Surrogate-model predictions

| compound | functional | remark | work of separation [J/m²] |
|---|---|---|---|
| P-31m calcium metaantimonate (10-12) grown on Pca21 hafnium oxide (100) | ML-r2SCAN+rVV10 | - | 2.11 |
| P63/mmc Ho(10-10) on Cmcm NbB(111) | ML-r2SCAN+rVV10 | - | 3.68 |
| F-43m aluminum antimonide (110) grown on P-4m2 Si3Ge(112) [diamond structure (110)] | ML-r2SCAN+rVV10 | - | 1.54 |
| P63/mmc Ti2GaC(0001) grown on R-3m nickel chloride (0001) | ML-r2SCAN+rVV10 | this method failed a lab check: work of separation | 0.62 |
| Au(111) on Si-ended Mo3Si(110) (A15 structure) | ML-r2SCAN+rVV10 | this method has passed no lab check, and failed one on pairs that react | 2.59 |
| Fddd titanium disilicide (001) grown on P6/mmm hafnium diboride (0001) | ML-r2SCAN+rVV10 | - | 4.7 |
| silver(001)/dinickel boride (112) interface | ML-r2SCAN+rVV10 | this method has passed no lab check, and failed one on pairs that react | 2.58 |
| P63/mmc titanium(0001) grown on I4/mmm Ca4Sb2O(001) | ML-r2SCAN+rVV10 | this method failed a lab check: work of separation | 1.52 |
| Pm-3m YbIn(110) grown on Fm-3m vanadium dihydride (110) | ML-r2SCAN+rVV10 | - | 2.07 |
| Pm-3n Mo3Ga(110) grown on P3121 germanium dioxide (10-11) | ML-r2SCAN+rVV10 | this method failed a lab check: work of separation | 3.15 |
| P63/mmc rhenium(0001) grown on Im-3m molybdenum(110) | ML-r2SCAN+rVV10 | - | 5.62 |
| P4/mbm Nb3Si2(100) grown on Pnma titanium monosilicide (110) | ML-r2SCAN+rVV10 | - | 3.65 |
| Pna21 zinc germanium nitride (100) grown on R-3m magnesium cyanamide (01-12) | ML-r2SCAN+rVV10 | - | 1.59 |
| Im-3m iron(100) grown on C2/m niobium diantimonide (20-1) | ML-r2SCAN+rVV10 | - | 2.84 |
| niobium(110)/molybdenum monoboride (110) interface | ML-r2SCAN+rVV10 | this method has passed no lab check, and failed one on pairs that react | 4.36 |
| R-3c GaF3(10-14) on P-4m2 InGaAs2(112) [zincblende (110)] | ML-r2SCAN+rVV10 | - | 0.81 |
| Pnma titanium monosilicide (110) grown on Cmcm hafnium disilicide (001) | ML-r2SCAN+rVV10 | - | 2.38 |
| P6/mmm tantalum diboride (10-12) grown on F-43m YNiSb(110) | ML-r2SCAN+rVV10 | this method failed a lab check: work of separation | 3.17 |
| Fd-3m ScNi2(111) on Im-3m Na(110) | ML-r2SCAN+rVV10 | - | 1.43 |
| F-43m silicon carbide (110) grown on Fm-3m manganese sulfide (100) | ML-r2SCAN+rVV10 | - | 1.23 |
| osmium(0001)/barium oxide (110) interface | ML-r2SCAN+rVV10 | this method failed a lab check: a work of adhesion's change between two substrates | 1.22 |
| Fm-3m hafnium dodecaboride (100) grown on P42/nmc hafnium oxide (100) | ML-r2SCAN+rVV10 | this method failed a lab check: work of separation | 1.99 |
| Fm-3m yttrium monoselenide (100) grown on P63/mmc cadmium(0001) | ML-r2SCAN+rVV10 | - | 0.88 |
| R-3m NaInS2(10-14) grown on Pm-3m CsHgF3(110) | ML-r2SCAN+rVV10 | - | 0.79 |
| CuZn(110)/tungsten disilicide (101) interface | ML-r2SCAN+rVV10 | this method has passed no lab check, and failed one on pairs that react | 2.9 |
| Cmcm hafnium digermanide (010) grown on R-3m KErTe2(11-20) | ML-r2SCAN+rVV10 | this method failed a lab check: work of separation | 0.96 |
| P63/mmc hafnium(0001) grown on Pm-3m ruthenium aluminide (110) | ML-r2SCAN+rVV10 | - | 4.81 |
| Im-3m tantalum(111) grown on I4/mcm dinickel boride (110) | ML-r2SCAN+rVV10 | - | 5 |
| R-3 CaPdF6(01-12) grown on P63/mmc MgMoN2(0001) | ML-r2SCAN+rVV10 | - | 4.85 |
| hafnium(0001)/magnesium carbonate (10−14) interface | ML-r2SCAN+rVV10 | this method failed a lab check: a work of adhesion's change between two substrates | 0.91 |
| R32 trinickel diselenide (11-20) grown on Pm-3m LiTl(110) | ML-r2SCAN+rVV10 | - | 2.08 |
| R-3c ferric oxide (01-12) grown on R-3 MgPdF6(01-12) | ML-r2SCAN+rVV10 | - | 0.88 |